Approximate values from a learned model for known or invented materials:

With ML-r²SCAN+rVV10 with HSE06 band edges, we obtain for Pt₃Sn (111) on top of rock salt-structured NaCl (110) an electron barrier height of 3.39 eV.